Machine-learning estimates, not calculations

We ran estimated r2SCAN+rVV10 on P63/mmc Hf2S(10-10) on Cmcm FeAl6(001) and found that its work of separation (WoS) is 2.25 J/m². We ran estimated r2SCAN+rVV10 on Im-3m Ta(110) on F-43m TiCoSb(100) (remark: this method failed a lab check: work of separation) and found that its work of separation (WoS) is 3.51 J/m². We ran estimated r2SCAN+rVV10 on monoclinic ZrTe3(001) grown on tetragonal MnPd(110) and found that its work of separation (WoS) is 1.43 J/m². When P63/mmc Mo2GaC(10-12) on Pm-3m YZn(110) is calculated with estimated r2SCAN+rVV10, the work of separation (WoS) is 3.08 J/m². When cubic Nb3Pt(110) grown on hexagonal HfB2(10-11) is calculated with estimated r2SCAN+rVV10, the work of separation (WoS) is 4.51 J/m². We ran estimated r2SCAN+rVV10 on Fm-3m Co2MnGe(110) on Cmcm Sr2Ta2O7(010) (remark: this method failed a lab check: work of separation) and found that its work of separation (WoS) is 1.14 J/m². When orthorhombic Ti6Ge5(010) grown on orthorhombic ZnSiN2(010) is calculated with estimated r2SCAN+rVV10 (remark: this method failed a lab check: work of separation), the work of separation (WoS) is 2.48 J/m². When Im-3m Nb(100) on P63/mmc Zn(10-10) is calculated with estimated r2SCAN+rVV10, the work of separation (WoS) is 3.13 J/m². We ran estimated r2SCAN+rVV10 on cubic LaPt2(111) grown on trigonal SrSb2O6(11-20) (remark: this method failed a lab check: work of separation) and found that its work of separation (WoS) is 3.45 J/m². When the Ce(111)–CrB-type VB(101) interface is calculated with estimated r2SCAN+rVV10 (remark: this method has passed no lab check, and failed one on pairs that react), the interfacial cleavage energy is 3.43 J/m². When the Y(0001)–C(001) (diamond type) interface is calculated with estimated r2SCAN+rVV10 (remark: this method failed its lab check), the interfacial cleavage energy is 4.32 J/m². When cubic Fe4N(100) grown on cubic BaO(100) is calculated with estimated r2SCAN+rVV10 (remark: this method failed a lab check: work of separation), the work of separation (WoS) is 1.71 J/m². We ran estimated r2SCAN+rVV10 on orthorhombic IrSi(011) grown on cubic KCl(100) (remark: this method failed a lab check: work of separation) and found that its work of separation (WoS) is 0.44 J/m². We ran estimated r2SCAN+rVV10 on B27-TiB(001) grown on cubic CsAu(100) (remark: this method failed a lab check: work of separation) and found that its work of separation (WoS) is 1.58 J/m². We ran estimated r2SCAN+rVV10 on tetragonal Ta2B(001) grown on tetragonal BaTiO3(100) (remark: this method failed a lab check: work of separation) and found that its work of separation (WoS) is 3.45 J/m². When CsCl-type PrCd(100) grown on tetragonal Pt3Ge(112) is calculated with estimated r2SCAN+rVV10, the work of separation (WoS) is 4.01 J/m². We ran estimated r2SCAN+rVV10 on Cmcm FeAl6(100) on C2/m CuAl(11-2) and found that its work of separation (WoS) is 2.92 J/m². When tetragonal Nb3Si2(110) grown on cubic TmAu(110) is calculated with estimated r2SCAN+rVV10, the work of separation (WoS) is 3.28 J/m². When hexagonal WC(10-10) grown on rhombohedral BiI3(01-12) is calculated with estimated r2SCAN+rVV10 (remark: this method failed a lab check: work of separation), the work of separation (WoS) is 0.52 J/m². We ran estimated r2SCAN+rVV10 on δ-NbN(100) grown on monoclinic Ga4GeO8(20-1) (remark: this method failed a lab check: work of separation) and found that its work of separation (WoS) is 1.16 J/m². We ran estimated r2SCAN+rVV10 on wurtz-stannite Cu2ZnSiS4(010) grown on rhombohedral Bi2Te2S(0001) and found that its work of separation (WoS) is 0.3 J/m². When cubic HfN(100) grown on h-YInO3(10-10) is calculated with estimated r2SCAN+rVV10 (remark: this method failed a lab check: work of separation), the work of separation (WoS) is 2.88 J/m². When cubic Nb3Al2C(100) grown on cubic La(100) is calculated with estimated r2SCAN+rVV10, the work of separation (WoS) is 2.87 J/m². When marcasite-type CuSe2(101) grown on hexagonal Mo2GaC(10-10) is calculated with estimated r2SCAN+rVV10, the work of separation (WoS) is 1.51 J/m².